Surrogate-model predictions

P-3m1 Sm2O2S(0001) on Fm-3m LuN(100)
functional: surrogate r2SCAN+rVV10
ideal work of separation: 1.27 J/m^2

I4/mmm NbPd3(001) on P4/nmm LaCuOSe(102)
functional: surrogate r2SCAN+rVV10
remark: this method failed a lab check: work of separation
ideal work of separation: 2.31 J/m^2

Ir$_{3}$Si(001) on top of ThN(100)
functional: surrogate r2SCAN+rVV10
ideal work of separation: 3.92 J/m^2

Fd-3m HfMo2(100) on P63/mmc Tb(0001)
functional: surrogate r2SCAN+rVV10
ideal work of separation: 3.78 J/m^2

ScSi(001) on top of Ru$_{4}$Si$_{3}$(001)
functional: surrogate r2SCAN+rVV10
ideal work of separation: 3.16 J/m^2

NaCl(110) (rock salt structure)–Re(0001) interface
functional: surrogate r2SCAN+rVV10
remark: this method failed a lab check: a work of adhesion's change between two substrates
ideal work of separation: 0.54 J/m^2

N-terminated Ti$_{3}$AlN(001) (antiperovskite structure)–Fe(110) interface
functional: surrogate r2SCAN+rVV10
remark: this method has passed no lab check, and failed one on pairs that react
ideal work of separation: 3.67 J/m^2

Au(110) on top of MgSiN$_{2}$(010)
functional: surrogate r2SCAN+rVV10
remark: this method failed a lab check: work of separation
ideal work of separation: 1.26 J/m^2

Ta$_{4}$AlC$_{3}$(0001) on top of LaS(100)
functional: surrogate r2SCAN+rVV10
ideal work of separation: 1.91 J/m^2

tetragonal MoO$_{2}$(101) on top of VIr$_{3}$(110)
functional: surrogate r2SCAN+rVV10
ideal work of separation: 3.29 J/m^2

Ba$_{3}$P$_{2}$O$_{8}$(0001) on top of rhombohedral MoS$_{2}$(0001)
functional: surrogate r2SCAN+rVV10
ideal work of separation: 0.3 J/m^2

I41/amd BaCu2O2(001) on P4/nmm AgLaOS(102)
functional: surrogate r2SCAN+rVV10
ideal work of separation: 1.34 J/m^2

CdZnTe$_{2}$(100) [zincblende (110)] on top of BaBr$_{2}$(100)
functional: surrogate r2SCAN+rVV10
ideal work of separation: 0.32 J/m^2

ThGe(100) on top of YH$_{2}$(110)
functional: surrogate r2SCAN+rVV10
ideal work of separation: 1.46 J/m^2

Fm-3m KI(100) on Fm-3m SrS(100)
functional: surrogate r2SCAN+rVV10
ideal work of separation: 0.24 J/m^2

P63/mmc Li3P(10-10) on P63/mmc SrCuAs(10-12)
functional: surrogate r2SCAN+rVV10
ideal work of separation: 0.77 J/m^2